ML-DFT (r2SCAN) predicts that tetragonal SrAgGa$_3$ in I4mm has a plasma frequency ω$_p$ of 5.94 eV.
ML-DFT (r2SCAN) predicts that rhombohedral Sc$_2$RhIn$_3$ in R$\bar{3}$m has a plasma frequency ω$_p$ of 4.02 eV.
ML-DFT (r2SCAN) gives hexagonal Zr$_5$Al$_3$ in P6$_3$/mcm a plasma frequency ω$_p$ of 2.33 eV.
ML-DFT (r2SCAN) predicts that orthorhombic Ba$_6$Y$_{13}$Zn$_{12}$Si$_3$B$_3$ in Imm2 has a plasma frequency ω$_p$ of 1.50 eV.
ML-DFT (r2SCAN) predicts that CaYPd2Zn2 in P-3m1 has a plasma frequency ω$_p$ of 5.20 eV.
ML-DFT (r2SCAN) predicts that cubic Co$_{21}$InB$_{20}$ in Pm$\bar{3}$m has a plasma frequency ω$_p$ of 2.07 eV.
ML-r2SCAN+rVV10 predicts that orthorhombic YPdZr$_3$ in Pmn2$_1$ has a plasma frequency ω$_p$ of 2.13 eV.
ML-DFT (r2SCAN) gives orthorhombic FeCoB$_2$ in Amm2 a plasma frequency ω$_p$ of 3.44 eV.
ML-DFT (r2SCAN) predicts that monoclinic Ca$_6$Y$_4$Fe$_5$Rh$_5$ in Pm has a plasma frequency ω$_p$ of 1.61 eV.
ML-DFT (r2SCAN) gives Ba4In3Fe7Sb7Rh14 in I4/mmm a plasma frequency ω$_p$ of 2.35 eV.
ML-r2SCAN+rVV10 predicts that NbBiSbAs in P4mm has a plasma frequency ω$_p$ of 2.42 eV.
ML-DFT (r2SCAN) gives hexagonal HfY$_6$In$_4$ in P$\bar{6}$m2 a plasma frequency ω$_p$ of 1.83 eV.
ML-DFT (r2SCAN) predicts that orthorhombic Sc$_2$TiB$_5$ in Cmcm has a plasma frequency ω$_p$ of 3.53 eV.
ML-DFT (r2SCAN) gives cubic Fe$_2$Co$_{21}$C$_6$ in Fm$\bar{3}$m a plasma frequency ω$_p$ of 2.50 eV.
ML-DFT (r2SCAN) gives tetragonal ZrAuAl$_2$ in P4/mmm a plasma frequency ω$_p$ of 5.13 eV.
ML-DFT (r2SCAN) gives Mg2Ni28SnB in I4/mcm a plasma frequency ω$_p$ of 3.24 eV.
ML-DFT (r2SCAN) predicts that rhombohedral Y$_4$Tl$_8$Ni$_2$Ir$_3$Ru$_3$ in R3m has a plasma frequency ω$_p$ of 2.38 eV.
ML-r2SCAN+rVV10 predicts that monoclinic BaCa$_2$Dy$_{15}$Bi$_2$Sb$_9$ in P2/m has a plasma frequency ω$_p$ of 2.12 eV.
ML-DFT (r2SCAN) predicts that orthorhombic Zr$_4$CuRu$_3$ in Pmmm has a plasma frequency ω$_p$ of 3.97 eV.
ML-DFT (r2SCAN) gives tetragonal Y$_2$Si$_5$Tc$_2$Os$_3$Pd$_2$ in P4/mnc a plasma frequency ω$_p$ of 2.48 eV.
ML-DFT (r2SCAN) gives Ta8V12As15C5 in Cmcm a plasma frequency ω$_p$ of 1.73 eV.
ML-DFT (r2SCAN) predicts that Sc10Ag5Sb6 in P-3m1 has a plasma frequency ω$_p$ of 2.08 eV.
ML-DFT (r2SCAN) predicts that tetragonal Ni$_2$AgGa$_3$ in P4/mmm has a plasma frequency ω$_p$ of 6.67 eV.
ML-DFT (r2SCAN) predicts that Bi3Cd5O12 in P-62m has a plasma frequency ω$_p$ of 1.63 eV.